ML-r²SCAN+rVV10 predicts that amorphous Ge30As15Sb13Se42 (remark: a learned potential made the glass) has a formation energy of -0.1 eV/atom.